RT ML-estimated θ_D of BPbTb3: 188 K
The ML-estimated Debye temperature of HgS0.98Se0.02 is generally given as 120 kelvin.
The ML-estimated refraction index associated with Tl2Sc2(SO4)3 is 1.8.
// H20C8S2O9: ML-estimated volume per atom is 9.4 Å³
Chapter 3 focuses on Y4Fe1.9Cu0.1O9, with an ML-estimated highest zone-center phonon frequency of 700 cm^-1.
"Br2Ca3O4Si","ML-estimated atomic volume","17.70 Å³ per atom"
Importantly, the ML-estimated melting point T_m of CaLi5 is 438 kelvin.
Sample: KRbSe4Y2. Known ML-estimated E_g: 1.89 electron-volts.